Estimates for ideal, clean interfaces

{"compound": "Sc(0001) on NaTaO3(010) (orthorhombic perovskite structure)", "method": "ML-r²SCAN+rVV10", "remark": "this method failed a lab check: a work of adhesion's change between two substrates", "work of separation [J/m²]": 1.32}
{"compound": "cubic GaP(110)/rhombohedral CaCN2(11-20)", "method": "ML-r²SCAN+rVV10", "work of separation [J/m²]": 0.77}
{"compound": "tetragonal CuAl2(110)/hexagonal Sr(10-10)", "method": "ML-r²SCAN+rVV10", "work of separation [J/m²]": 1.72}
{"compound": "cubic NdSe(100)/orthorhombic ZrSi(010)", "method": "ML-r²SCAN+rVV10", "work of separation [J/m²]": 1.43}
{"compound": "Sc(0001)/SrMoO4(001)", "method": "ML-r²SCAN+rVV10", "remark": "this method failed a lab check: a work of adhesion's change between two substrates", "work of separation [J/m²]": 2.73}
{"compound": "cubic HfB12(110)/pyrite-type RuTe2(110)", "method": "ML-r²SCAN+rVV10", "remark": "this method failed a lab check: work of separation", "work of separation [J/m²]": 2.04}
{"compound": "cubic Ba3SnO(110)/tetragonal HfO2(001)", "method": "ML-r²SCAN+rVV10", "remark": "this method failed a lab check: work of separation", "work of separation [J/m²]": 0.75}
{"compound": "Pm-3m ZrRu(110) on Fm-3m YB12(110)", "method": "ML-r²SCAN+rVV10", "work of separation [J/m²]": 4.35}
{"compound": "pyrite CoS2(100)/cubic Ge(110)", "method": "ML-r²SCAN+rVV10", "remark": "this method failed a lab check: work of separation", "work of separation [J/m²]": 1.01}
{"compound": "cubic ScPd3(111)/tetragonal Ti5Si4(001)", "method": "ML-r²SCAN+rVV10", "work of separation [J/m²]": 3.33}
{"compound": "I4/mmm In(001) on P63/mmc Cr2AlC(0001)", "method": "ML-r²SCAN+rVV10", "work of separation [J/m²]": 3.04}
{"compound": "rutile IrO2(100)/rhombohedral RbDyS2(10-14)", "method": "ML-r²SCAN+rVV10", "remark": "this method failed a lab check: work of separation", "work of separation [J/m²]": 1.54}